Neural-network predictions for possibly hypothetical materials.

Calculations on Sm3Mg6ReSe2O19 [P42/nmc, No. 137] with ML-r²SCAN yield a longitudinal sound speed of 6.48 km/s.